Source of all values: a machine-learned model estimating the named method's output, not calculations or measurements. Some random noise has been added.

For the binding energy (neutral pair relative to its separate neutral parts, positive if bound) for SiGe, ordered as zinc blende (the real alloy is random) containing Sb on the Si sublattice and one Se atom in place of a host Si atom as nearest neighbours, the ML-HSE06 value is 0.23 eV.
Q: What is the ML-HSE06 pair binding strength (energy by which the neutral pair lies below its separate neutral constituents) for O at a site normally held by Ge immediately neighbouring the S_i defect in SiGe (F-43m)? A: 2.8 eV.
If ML-HSE06 is used for the C2ZnV complex in germanium (remark: all defects neutral), the resulting overall binding energy is 0.97 eV.
What does ML-HSE06 give for the interstitial trapping energy of an interstitial N atom added to a monovacancy with one Mg substituted in its first shell in Ge (Fd-3m) (remark: all defects neutral)? 3.2 eV.
Estimated defect-defect binding energy for the Ru interstitial next to Pt substituting for Ge in Ge (remark: all defects neutral) (ML-HSE06): about 1.4 eV.
Within the ML-HSE06 approximation, the cluster binding energy (isolated neutral vacancy and dopants minus the neutral cluster) for a vacancy decorated with two S on adjacent substitutional sites in Si takes the value 5.86 eV.
